Values estimated by a neural network for possibly hypothetical materials (not first-principles results):

ML-r2SCAN+rVV10 run on ordered InSb0.5P0.5 (I-42d, no. 122), temperature: 300 finished: mean lattice thermal conductivity with one isotope of each element at 300 K by the Boltzmann equation in r2SCAN = 14.7 W/(m K)